Surrogate-model predictions

ScGe(111)/NaI(100) / ML-predicted r2SCAN+rVV10 (remark: this method failed a lab check: work of separation) / interfacial work of separation 0.44 J/m2
InAs(100)/ZnGa2Te4(100) / ML-predicted r2SCAN+rVV10 / interfacial work of separation 0.61 J/m2
TmOI(001)/FeP2(101) / ML-predicted r2SCAN+rVV10 / interfacial work of separation 0.63 J/m2
LaTaO4(100)/SrCN2(01-12) / ML-predicted r2SCAN+rVV10 / interfacial work of separation 1.37 J/m2
CoGa3(100)/TiRe(100) / ML-predicted r2SCAN+rVV10 / interfacial work of separation 4.28 J/m2
P63/mmc La(0001) on R-3m Sr2NBr(0001) / ML-predicted r2SCAN+rVV10 (remark: this method failed a lab check: work of separation) / interfacial work of separation 0.92 J/m2
Cu(100)/Rb2PtS2(011) / ML-predicted r2SCAN+rVV10 (remark: this method failed a lab check: work of separation) / interfacial work of separation 0.76 J/m2
Fe(110) in contact with zabuyelite-type Li2CO3(001) / ML-predicted r2SCAN+rVV10 (remark: this method failed a lab check: a work of adhesion's change between two substrates) / interfacial work of separation 0.56 J/m2
Ca3PN(110)/MnF2(100) / ML-predicted r2SCAN+rVV10 / interfacial work of separation 1.34 J/m2
R-3m RbTmO2(10-14) on R-3m RbLuSe2(10-14) / ML-predicted r2SCAN+rVV10 / interfacial work of separation 0.68 J/m2
AgInO2(01-12)/Ga2AsP(100) [zincblende (110)] / ML-predicted r2SCAN+rVV10 / interfacial work of separation 0.89 J/m2
Fe3O4(100)/ThGe(100) / ML-predicted r2SCAN+rVV10 / interfacial work of separation 2.05 J/m2
Pb(110)/BaAl2O4(0001) / ML-predicted r2SCAN+rVV10 (remark: this method failed a lab check: work of separation) / interfacial work of separation 0.6 J/m2
V6Si5(110)/monoclinic MoO2(10-1) / ML-predicted r2SCAN+rVV10 / interfacial work of separation 2.5 J/m2
Zr5Si3(10-10)/MnPd(101) / ML-predicted r2SCAN+rVV10 / interfacial work of separation 3.48 J/m2
Mo5Ge3(110)/InSbS3(001) / ML-predicted r2SCAN+rVV10 (remark: this method failed a lab check: work of separation) / interfacial work of separation 1.98 J/m2
Fm-3m Pd(111) on P6322 Ni3N(0001) / ML-predicted r2SCAN+rVV10 / interfacial work of separation 4.44 J/m2
Cu(110)/Ta3Al2C(110) / ML-predicted r2SCAN+rVV10 / interfacial work of separation 3.95 J/m2
Ag(111)/RuP2(001) / ML-predicted r2SCAN+rVV10 (remark: this method failed a lab check: work of separation) / interfacial work of separation 2.06 J/m2
AgSbF6(100)/Mg3NF3(100) / ML-predicted r2SCAN+rVV10 / interfacial work of separation 1.13 J/m2
Hf(10-10)/Zr(10-11) / ML-predicted r2SCAN+rVV10 / interfacial work of separation 3.64 J/m2
Pm-3m HfRu(110) on P42/mmc PtS(101) / ML-predicted r2SCAN+rVV10 (remark: this method failed a lab check: work of separation) / interfacial work of separation 3.13 J/m2
P4/mmm CoPt(001) on P21/c Ba2TiO4(001) / ML-predicted r2SCAN+rVV10 (remark: this method failed a lab check: work of separation) / interfacial work of separation 0.49 J/m2
Cu(001) in contact with rutile-type MgF2(100) / ML-predicted r2SCAN+rVV10 (remark: this method failed a lab check: a work of adhesion's change between two substrates) / interfacial work of separation 0.36 J/m2
PdSi(101)/NbB(001) / ML-predicted r2SCAN+rVV10 / interfacial work of separation 3.91 J/m2
Lu2Si2O7(010)/MgF2(101) / ML-predicted r2SCAN+rVV10 / interfacial work of separation 0.92 J/m2
BaSnO3(100)/CaCd2P2(10-11) / ML-predicted r2SCAN+rVV10 / interfacial work of separation 1.63 J/m2
ScNi2(110)/NbP(001) / ML-predicted r2SCAN+rVV10 / interfacial work of separation 4.61 J/m2
SrGa4(103)/BaGeO3(001) / ML-predicted r2SCAN+rVV10 (remark: this method failed a lab check: work of separation) / interfacial work of separation 0.69 J/m2
monoclinic MoTe2(001)/Ta2B(211) / ML-predicted r2SCAN+rVV10 / interfacial work of separation 1.55 J/m2
Pb(111)/ZrB2(10-11) / ML-predicted r2SCAN+rVV10 / interfacial work of separation 1.73 J/m2
cubic ZnS(110)/WO3(001) / ML-predicted r2SCAN+rVV10 / interfacial work of separation 0.28 J/m2